formula & functional & remark & separation work [J/m²] \\
\hline
Rb2Se(111)/Sm2O2S(01-11) interface & ML-r2SCAN+rVV10 & this method failed a lab check & 0.26 \\
BaI2(001)/tetragonal BaTiO3(100) interface & ML-r2SCAN+rVV10 & this method failed a lab check & 0.63 \\
NbO2(100)/TiSi(001) interface & ML-r2SCAN+rVV10 & this method failed a lab check & 1.68 \\
Pm-3m NiAl(110) on Pnma NiGe(011) & ML-r2SCAN+rVV10 & this method failed a lab check & 2.42 \\
Ti3B4(001)/Bi(01-12) interface & ML-r2SCAN+rVV10 & this method failed a lab check & 1.89 \\
PbSe(100)/Pd2Ge(10-10) interface & ML-r2SCAN+rVV10 & this method failed a lab check & 1.29 \\
PtSn(10-10)/CdTe(110) interface & ML-r2SCAN+rVV10 & this method failed a lab check & 0.74 \\
Fm-3m Ni(100) on I-42d CuGaTe2(110) & ML-r2SCAN+rVV10 & this method failed a lab check & 2.33 \\
BaSe(100)/Cu2ZnSiTe4(001) interface & ML-r2SCAN+rVV10 & this method failed a lab check & 0.66 \\
PtF4(100)/Fe2O3(01-12) interface & ML-r2SCAN+rVV10 & this method failed a lab check & 1.41 \\
Fm-3m Au(111) on R-3c AlF3(0001), fit 2 & ML-r2SCAN+rVV10 & this method failed a lab check & 0.26 \\
PrCuS2(001)/Nb3B4(001) interface & ML-r2SCAN+rVV10 & this method failed a lab check & 2.49 \\
Fm-3m ScAs(100) on P21/c HfO2(10-1) & ML-r2SCAN+rVV10 & this method failed a lab check & 1.15 \\
BaHI(001)/TlF(100) interface & ML-r2SCAN+rVV10 & this method failed a lab check & 0.22 \\
Sb2S3(101)/RuGe(110) interface & ML-r2SCAN+rVV10 & this method failed a lab check & 1.32 \\
Fm-3m Mg2Ge(111) on Pnma BaCu2Se2(001) & ML-r2SCAN+rVV10 & this method failed a lab check & 1.33 \\
CuS(0001)/Rb2O(110) interface & ML-r2SCAN+rVV10 & this method failed a lab check & 1.14 \\
I4/mmm Pt2Si(101) on Fm-3m CoSi2(111) & ML-r2SCAN+rVV10 & this method failed a lab check & 2.77 \\
hexagonal Co(0001)/Lu2O3(100) interface & ML-r2SCAN+rVV10 & this method failed a lab check & 1.43 \\
ScB2(10-11)/LiErS2(10-14) (R-3m) interface & ML-r2SCAN+rVV10 & this method failed a lab check & 1.13 \\
rhombohedral Al2O3(0001)/BiFeO3(11-20) interface & ML-r2SCAN+rVV10 & this method failed a lab check & 2.06 \\
ZnAl2O4(110)/SrMg2As2(0001) interface & ML-r2SCAN+rVV10 & this method failed a lab check & 1.30 \\
Cu2ZnSiTe4(103)/KPrO2(0001) interface & ML-r2SCAN+rVV10 & this method failed a lab check & 0.31 \\
VP(10-10)/Zr3AlN(001) interface & ML-r2SCAN+rVV10 & this method failed a lab check & 2.98 \\